Estimates, from a fitted model

# ML-estimated thermal conductivity [W/(m K)]; ML-estimated melting point [K]; ML-estimated enthalpy of formation [eV/atom]; ML-estimated bulk modulus B [gigapascals]; ML-estimated Debye temperature θ_D [kelvins]
Se2V0.13Zr0.87 2.6, 1510, -1.38, 38.2, 211
Ce3Tl3AsS9 0.59, 1221, -1.36, 38.6, 201
Zn0.84Be0.04Mg0.1164Ca0.0036Se 3.5, 1555, -0.94, 64, 271
zinc manganese telluride Zn0.16Mn0.84Te 2.2, 1290, -0.54, 36.3, 176
potassium cesium cobalt selenide K0.4Cs0.6Co2Se2 (I4/mmm) 1.2, 1172, -0.62, 34.8, 191
chromium hydride CrH3 17, 768, 0.09, 66, 653
lanthanum strontium boride La0.49Sr0.51B6 40, 2722, -0.46, 170, 847
Li2TmLuF8 3.7, 1154, -4.01, 85, 361